Learned estimates of DFT results for possibly hypothetical materials (not first-principles results)

MgLi6TeSe3 in No. 63 | ML-r2SCAN+rVV10 | hole mass: 1.0 m_e
TaNa3S4 in No. 43 | ML-DFT (r2SCAN) | hole mass: 2.9 m_e
C24H30Ho2O18P6 in No. 2 | ML-r2SCAN+rVV10 | hole mass: 7 m_e
C13H15N3O3 in No. 9 | ML-r2SCAN+rVV10 | hole mass: 12 m_e
Ba2As7Cl in No. 11 | ML-r2SCAN+rVV10 | hole mass: 1.0 m_e
HfSnO4 in I41/a | ML-DFT (r2SCAN) | hole mass: 3 m_e
Si3H5Se5 in No. 14 | ML-r2SCAN+rVV10 | hole mass: 2.3 m_e
ordered Cd0.8Zn0.2O in No. 160 | ML-r2SCAN+U | hole mass: 2.1 m_e
HgCd3Cl8 in P2/c | ML-r2SCAN+U+rVV10 | hole mass: 2.7 m_e
CdRbBr2F in No. 11 | ML-r2SCAN+rVV10 | hole mass: 2.9 m_e
LaKP2O7 in No. 2 | ML-DFT (r2SCAN) | hole mass: 10 m_e
Ti2PoO6 in No. 12 | ML-DFT (r2SCAN) | hole mass: 1.2 m_e
C19H15N2P in No. 2 | ML-r2SCAN+rVV10 | hole mass: 10 m_e
IrIn2O5 in No. 12 | ML-DFT (r2SCAN) | hole mass: 2.3 m_e
TaCr7Ho8O32 in No. 48 | ML-r2SCAN+U | hole mass: 10 m_e
CrBaSe2F in No. 11 | ML-DFT (r2SCAN) | hole mass: 0.8 m_e
YPbCsCl6 in No. 149 | ML-r2SCAN+rVV10 | hole mass: 14 m_e
Ni2Mn3NbP6O24 in No. 15 | ML-r2SCAN+U+rVV10 | hole mass: 5 m_e
CsAsF4 in Pbam | ML-DFT (r2SCAN) | hole mass: 9 m_e
TaZnO3F in No. 2 | ML-DFT (r2SCAN) | hole mass: 4 m_e
Ru4Cu4V3Rb2O20 in No. 7 | ML-r2SCAN+U | hole mass: 6 m_e
Ba3Ca(C2O4)4 in P1 | ML-DFT (r2SCAN) | hole mass: 8 m_e
C17H16Cl2N2 in No. 4 | ML-r2SCAN+rVV10 | hole mass: 9 m_e
Gd(HF)(BF4)2F in P21/m | ML-DFT (r2SCAN) | hole mass: 14 m_e
Ag3Cd4Al3Te7Se3 in No. 2 | ML-r2SCAN+rVV10 | hole mass: 0.8 m_e
Na2ScCO7P in No. 11 | ML-DFT (r2SCAN) | hole mass: 14 m_e
Cs6Sb4SI12Cl8 in No. 4 | ML-r2SCAN+rVV10 | hole mass: 2.0 m_e
K4Pr2Sb4PdS12 in No. 14 | ML-r2SCAN+rVV10 | hole mass: 3.0 m_e
NiCs2F5 in No. 123 | ML-r2SCAN+U | hole mass: 2.4 m_e
VTaO5 in No. 85 | ML-DFT (r2SCAN) | hole mass: 2.4 m_e
TiCoO3 in No. 74 | ML-DFT (r2SCAN) | hole mass: 5 m_e
Mg3CaI8 in No. 166 | ML-r2SCAN+rVV10 | hole mass: 1.2 m_e